Within ML-r2SCAN with HSE06 band edges, Se on Sr's site in Sr2Zn2O2SeS (P3m1) (remark: further charges may be stable) is found to have a donor level (1+/0) above Ev of 0.79 eV. Within ML-HSE06, a (103) slab of Co₂VO₄ (P4/mmm) (from the bulk band edges) is found to have an ionization energy of 6.10 eV. Within ML-r²SCAN, YPoZn (P-62m) (remark: without LO-TO splitting) is found to have a highest Γ-point phonon frequency of 182 cm-1. Within ML-r²SCAN, BiGaO3 (R-3c) is found to have an estimated Eg of 2.95 eV. Sc₅YN₄ (P-3m1) was studied in ML-r²SCAN, where its elastic shear modulus equals 72 GPa. TiAl(101) on Sn-ended CaSnO3(010) (orthorhombic perovskite structure) was studied in ML-r2SCAN+rVV10 with HSE06 band edges, where its Schottky barrier height for electrons equals 0.55 eV. Within ML-r2SCAN+rVV10, monolayer PtSe2 on TaSe2 is found to have an unrelaxed W_sep of 0.30 J m-2. NiP₄F₁₂ (I-43m) was studied in ML-HSE06, where its ion-clamped dielectric constant equals 2.09. RuTeSe (Pbca) was studied in ML-r²SCAN, where its clamped-ion permittivity ε∞ computed with the r2SCAN functional equals 17.7. Within ML-HSE06, a (101) slab of ZnAgVO₄ (P2₁/m) (from the bulk band edges) is found to have an ionization energy of 7.43 eV. The (110) surface of MgAl2SiP4 (P-42m) was studied in ML-r²SCAN, where its ionization energy equals 5.70 eV. Within ML-r2SCAN+U, NbFe₃AuSe₃O₁₆ (Pca2₁) is found to have a formation energy from the elements of -1.28 eV/atom. CaLa₂Se₄ (Pnma) was studied in ML-r2SCAN+rVV10, where its estimated Eg equals 1.72 eV. Ca₅Pd₂Li (I4/mcm) was studied in ML-r²SCAN, where its estimated Eg equals 0.00 eV. Mg₃CdIn₄Te₄As₄ (Pmn2₁) was studied in ML-r2SCAN+rVV10, where its compression modulus equals 48.3 GPa. Within ML-r²SCAN, paired Al-on-Si and Si-on-Al antisites in Al₄SiO₈ (C2/m) (charge: 0) is found to have a close anti-site pair energy of -0.10 eV. melt-quenched amorphous 30.7Al₂O₃–44.4HfO₂–24.8SiO₂ (mol%) was studied in ML-r²SCAN (remark: a learned potential made the glass), where its low-frequency dielectric constant equals 10.6. A neutral Ir vacancy in IrPt2 (P-3m1) (Ir-rich) was studied in ML-r²SCAN, where its defect formation energy equals 0.79 eV. Within ML-HSE06, Cu₂TeWO₆ (P1) is found to have an ion-clamped dielectric constant of 5.10. Within ML-r2SCAN with hybrid band edges, the GaAs–B₀.₆Nb₀.₄O₁.₉ interface (remark: a learned potential made the glass; this method failed a lab check) is found to have a conduction band step from GaAs to B₀.₆Nb₀.₄O₁.₉ of 1.01 eV. Within ML-r²SCAN, the (11-2) surface of Hf2RuZn3 (Cm) is found to have a surface energy γ of 1.67 J m-2. Cs₈BaCa₃F₁₆ (I4/mmm) was studied in ML-r²SCAN, where its elastic shear modulus equals 15.5 GPa. AlAs0.6875Sb0.3125/GaSb on InAs0.75P0.25(110) was studied in ML-HSE06 + spin-orbit coupling (remark: this method failed a lab check), where its valence band step from GaSb to AlAs₀.₆₈₇₅Sb₀.₃₁₂₅ equals -0.79 eV. Within ML-r²SCAN, K₃BrO₆ (R-3) is found to have an effective hole mass of 22.5 m0.